Estimated by a model fitted to DFT

surrogate r²SCAN+rVV10 predicts that the tungsten (110) (Im-3m)/gallium nitride (10-10) (P6₃mc) interface (remark: this method failed a lab check: work of separation) has a W_sep of 3.1 J/m².
surrogate r²SCAN+rVV10 predicts that the Hf₃Si₂ (111) (P4/mbm)/RbTmS₂ (10-11) (R-3m) interface (remark: this method failed a lab check: work of separation) has a W_sep of 1.7 J/m².
surrogate r²SCAN+rVV10 gives the TlErS₂ (0001) (R-3m)/silver aluminum selenide (101) (I-42d) interface a W_sep of 0.2 J/m².
surrogate r²SCAN+rVV10 predicts that the Ta₃AlC₂ (0001) (P6₃/mmc)/tantalum arsenide (101) (I4₁md) interface has a W_sep of 4.3 J/m².
surrogate r²SCAN+rVV10 gives the V₃B₄ (001) (Immm)/indium arsenide (110) (F-43m) interface (remark: this method failed a lab check: work of separation) a W_sep of 2.6 J/m².
surrogate r²SCAN+rVV10 gives the gold (111)/tungsten dioxide (111) interface (remark: this method has passed no lab check, and failed one on pairs that react) a W_sep of 1.3 J/m².
surrogate r²SCAN+rVV10 gives the potassium triselenide (010) (Cmc2₁)/potassium bromide (100) (Fm-3m) interface a W_sep of 0.3 J/m².
surrogate r²SCAN+rVV10 gives the scandium (0001)/sodium chloride (001) interface (remark: this method failed a lab check: a work of adhesion's change between two substrates) a W_sep of 0.5 J/m².
surrogate r²SCAN+rVV10 predicts that the sodium (110) (Im-3m)/YCuS₂ (100) (Pnma) interface (remark: this method failed a lab check: work of separation) has a W_sep of 0.7 J/m².
surrogate r²SCAN+rVV10 predicts that P42/mnm MoO2(100) on Pm-3m CoAl(100) has a W_sep of 3.2 J/m².
surrogate r²SCAN+rVV10 predicts that the Pd₂B (010) (Pnnm)/chromium aluminum carbide (10-10) (P6₃/mmc) interface has a W_sep of 2.4 J/m².
surrogate r²SCAN+rVV10 gives Im-3m Li(110) on C2/c GdNbO4(110) (remark: this method failed a lab check: work of separation) a W_sep of 1.6 J/m².